formula  symmetry  case  theory  remark  result
In₀.₄₃₇₅Al₀.₅₆₂₅As₀.₅Sb₀.₅/GaSb, pseudomorphic on AlP₀.₀₆₂₅Sb₀.₉₃₇₅(001)  -  -  ML-HSE06+SOC  this method failed a lab check  VBO (In₀.₄₃₇₅Al₀.₅₆₂₅As₀.₅Sb₀.₅ − GaSb) -0.51 eV
Rb₄Hg₃Zn₃Pb₂Se₁₂  C2/c  -  ML-r2SCAN  -  modulus of elasticity in shear 11.8 GPa
Ca₅LuGe₃  Imm2  (100) slab  ML-r2SCAN  -  electron work function 2.63 eV
Cd₂TeS  I4̄2d  N substituting for S, under the most favorable growth conditions for the defect  ML-r²SCAN+rVV10 with HSE06 band edges  further charges may be stable  formation energy (EF = Eg/2) 2.60 eV
In0.4375Ga0.5625As/In0.4375Ga0.5625As0.9375Sb0.0625 on GaAs(001)  -  -  ML-HSE06+SOC  this method failed a lab check  VBO (In₀.₄₃₇₅Ga₀.₅₆₂₅As − In₀.₄₃₇₅Ga₀.₅₆₂₅As₀.₉₃₇₅Sb₀.₀₆₂₅) -0.12 eV
Sr-terminated SrZrO₃(101)–Co(0001) interface  -  -  ML-r²SCAN+rVV10 with HSE06 band edges  -  electron Schottky barrier 1.70 eV
SrPb3O4  P-62c  -  ML-r²SCANh  -  ε_inf 5.06
Fm-3m BaO(100) on Immm Sr2PdO3(001)  -  -  ML-r²SCAN+rVV10  this method failed a lab check  ideal work of separation 0.71 J m-2
PtS₅  P1̄  -  ML-r²SCAN+rVV10  -  predicted band gap 1.05 eV
Nb₂Ni₂Ag  P4/mbm  -  ML-r2SCAN  -  unscreened plasma frequency 3.36 eV
MoS₂ monolayer supported on AuAl₂(111)  -  -  ML-r²SCAN+rVV10 with HSE06 band edges  this method failed a lab check  electron Schottky barrier 0.49 eV
ZnAuGa₃  P2₁/m  -  ML-r2SCAN  -  predicted band gap 0.00 eV
Na4WO5  P-1  -  ML-r2SCAN  -  ε_inf 3.16
Ho₂GaN₃  Immm  (103) slab, from the bulk band edges  ML-HSE06  4f levels left out  ionization potential (IP) 4.00 eV
Ba3(PO4)2  R-3m  Na on Ba's site  ML-DD-RSH-CAM  further charges may be stable  acceptor ionization energy (0/1-) 2.01 eV
GaTe monolayer supported on Cd(101̄0)  -  -  ML-r²SCAN+rVV10  -  Wad (unrelaxed) 0.32 J m-2
non-crystalline Sb₂₈Ge₅Si₅Se₆₂  -  -  an ML model of a learned potential  -  mass density (ρ) 4.70 g/cm³
PbI₂ monolayer supported on AuIn₂(111)  -  -  ML-r²SCAN+rVV10 with HSE06 band edges  this method failed a lab check  electron Schottky barrier -0.10 eV
Tb₃AlS₆  Cmc2₁  -  ML-r²SCAN+rVV10  -  isotopically pure average lattice thermal conductivity at 300 K (r2SCAN, BTE) 3.7 W/(m K)
Cs₈Ta₄Cu₃AgSe₁₆  Pmm2  -  ML-r2SCAN  -  ε∞ (r2SCAN) 4.19
BaTa₂O₆ (barium metatantalate)  Pnma  -  ML-r2SCAN  -  static relative permittivity 49.4
NbNi on amorphous ZrO2  -  -  ML-r2SCAN  a learned potential made the glass  W_sep (unrelaxed) 3.05 J m-2
PdFe₆Si  Cmmm  (100) slab  ML-r2SCAN  -  surface formation energy 2.08 J m-2
Sc₆Ni₂In  Immm  -  ML-r2SCAN  -  E_form -0.37 eV per atom